# Surrogate-model predictions for known or invented materials

formula, functional, remark, W_sep [J/m^2]
Al(111)/Y2Si2O7(110) (thortveitite type) stack, ML-r2SCAN+rVV10, this method failed a lab check, 0.84
Pd(001)/CoSi(110) (FeSi type) stack, ML-r2SCAN+rVV10, this method failed a lab check, 3.97
Cr(110)/Pb-terminated PbTiO3(100) (tetragonal perovskite type) stack, ML-r2SCAN+rVV10, this method failed a lab check, 1.25
Ru(0001)/TiO2(001) (anatase structure) stack, ML-r2SCAN+rVV10, this method failed a lab check, 1.66